# Predictions of a model fitted to DFT for materials that may not exist

Calculations on Po(S) in Mg₂Cd₃PoS₄ (space group I4̄m2, no. 119) (at the chemical potential limit most favorable to the defect) with ML-r2SCAN+rVV10 with HSE06 band edges (remark: further charges may be stable) yield a defect formation energy at mid-gap of 0.46 eV.
Calculations on V(Sn) in Ag₂SnTeSe₂ (space group Cmc2₁, no. 36) (at the chemical potential limit most favorable to the defect) with ML-r2SCAN+rVV10 with HSE06 band edges (remark: further charges may be stable) yield a defect formation energy at mid-gap of 1.19 eV.
Calculations on Cr on Ga's site in BaGaAlSe4 (space group P4/nbm) (in the growth that favours it most) with ML-r2SCAN+rVV10 with HSE06 band edges (remark: further charges may be stable) yield a defect formation energy at mid-gap of 1.04 eV.
Calculations on Liᵢ in RhF₃ (space group R3̄c, no. 167) (at the chemical potential limit most favorable to the defect) with ML-r2SCAN with HSE06 band edges (remark: further charges may be stable) yield a defect formation energy at mid-gap of 0.79 eV.